Estimated by a model fitted to DFT

ML-HSE run on m-HfO2, tellurium–scandium defect pair (TeO–ScHf) finished: pair binding energy ((Sc_Hf–Te_O) (q = -3) from Sc_Hf (q = -1) + Te_O (q = -2), positive means attraction) = 0.23 eV